Output of a DFT surrogate (not calculations)

Within ML-HSE06 hybrid DFT, C₁₅H₆BrNO₃ [#2] is found to have an estimated E_gap of 2.4 eV.